Estimated by a model fitted to DFT

* C11b TaNi₂(001) deposited on hexagonal Zr(10-11): ML-estimated r2SCAN+rVV10 work of separation 4.59 J/m²
* P-6m2 TaN(10-10) on Fm-3m K2Te(111): ML-estimated r2SCAN+rVV10 (remark: this method failed a lab check: work of separation) work of separation 0.39 J/m²
* body-centered cubic Nb(111) deposited on hexagonal Zr₃Al₃C₅(0001): ML-estimated r2SCAN+rVV10 work of separation 3 J/m²
* cubic YIr₂(110) deposited on cubic ZrRh₃(110): ML-estimated r2SCAN+rVV10 work of separation 5.01 J/m²
* cubic perovskite KMgH₃(100) deposited on tetragonal BaTe₃(001): ML-estimated r2SCAN+rVV10 work of separation 0.53 J/m²
* I4/mmm TaNi2(001) on Pm-3m TmMg(110): ML-estimated r2SCAN+rVV10 work of separation 3.86 J/m²
* Ti(0001) in contact with B-type pentoxide-structured Nb₂O₅(110): ML-estimated r2SCAN+rVV10 (remark: this method failed a lab check: a work of adhesion's change between two substrates) work of separation 3.85 J/m²
* hexagonal Ti₂AlC(0001) deposited on Cu3Au-type NbIr₃(100): ML-estimated r2SCAN+rVV10 work of separation 6.41 J/m²
* P4/mmm NbIr(100) on C2/m Y2Si2O7(110): ML-estimated r2SCAN+rVV10 (remark: this method failed a lab check: work of separation) work of separation 1.76 J/m²
* cubic TbHg(110) deposited on TaN(10-11) [P-62m]: ML-estimated r2SCAN+rVV10 work of separation 2.87 J/m²
* hexagonal Ti(10-10) deposited on cubic TiRu(110): ML-estimated r2SCAN+rVV10 work of separation 4.56 J/m²
* rhombohedral Bi₄Se₃(0001) deposited on hexagonal ZnS(10-10) [4H polytype]: ML-estimated r2SCAN+rVV10 (remark: this method failed a lab check: work of separation) work of separation 0.34 J/m²
* B2 SmRh(100) deposited on cubic Pd₃Sn(100): ML-estimated r2SCAN+rVV10 work of separation 3.85 J/m²
* Im-3m Li(110) on Fm-3m K2S(110): ML-estimated r2SCAN+rVV10 (remark: this method failed a lab check: work of separation) work of separation 0.53 J/m²
* cubic CoGa(110) deposited on body-centered cubic Na(110): ML-estimated r2SCAN+rVV10 work of separation 1.42 J/m²
* P-3m1 ZrTe2(0001) on Pc Ag2ZnSiO4(010): ML-estimated r2SCAN+rVV10 (remark: this method failed a lab check: work of separation) work of separation 0.5 J/m²
* tetragonal PtS(101) deposited on hexagonal SrIn₂P₂(0001): ML-estimated r2SCAN+rVV10 work of separation 1.8 J/m²
* Ag(001) in contact with sinoite-structured Si₂N₂O(110): ML-estimated r2SCAN+rVV10 (remark: this method failed its lab check) work of separation 1.18 J/m²
* γ-KNO₃(11-20) deposited on hexagonal MoS₂(0001): ML-estimated r2SCAN+rVV10 work of separation 0.26 J/m²
* CuZn(110) on MgF2(110) (rutile structure): ML-estimated r2SCAN+rVV10 (remark: this method failed a lab check: a work of adhesion's change between two substrates) work of separation 0.47 J/m²
* FeB-type ZrGe(001) deposited on trigonal Sm₂O₂S(0001): ML-estimated r2SCAN+rVV10 (remark: this method failed a lab check: work of separation) work of separation 1.63 J/m²
* face-centered cubic Au(110) deposited on γ-Ni(110): ML-estimated r2SCAN+rVV10 work of separation 3.05 J/m²
* Sc(0001) on Sn-ended Ti2SnC(0001) (211 MAX structure): ML-estimated r2SCAN+rVV10 (remark: this method has passed no lab check, and failed one on pairs that react) work of separation 3.31 J/m²
* Fm-3m Pt(110) on I4/mcm Cr5B3(101): ML-estimated r2SCAN+rVV10 work of separation 5.28 J/m²
* Ag(001) on N-ended Ti3AlN(111) (antiperovskite structure): ML-estimated r2SCAN+rVV10 (remark: this method has passed no lab check, and failed one on pairs that react) work of separation 1.91 J/m²
* P-3m1 Sc2C(0001) on P63/mmc Nd(0001): ML-estimated r2SCAN+rVV10 work of separation 2.12 J/m²
* Pm-3m ThRh3(111) on P-31c Ti6O(0001): ML-estimated r2SCAN+rVV10 work of separation 5.08 J/m²
* P-3m1 SrMg2Sb2(0001) on R-3m RbSmO2(0001): ML-estimated r2SCAN+rVV10 work of separation 0.22 J/m²
* P63mc MoN(11-20) on Pm-3m PaIr3(111): ML-estimated r2SCAN+rVV10 work of separation 4.25 J/m²
* cubic TiPtGe(110) deposited on cubic CsPbF₃(110): ML-estimated r2SCAN+rVV10 work of separation 1.34 J/m²
* hexagonal Pt₂Si₃(0001) deposited on cubic Pd₃Sn(111): ML-estimated r2SCAN+rVV10 work of separation 2.84 J/m²
* monoclinic Pd₅B₂(100) deposited on CsCl-type HoRh(110): ML-estimated r2SCAN+rVV10 work of separation 3.16 J/m²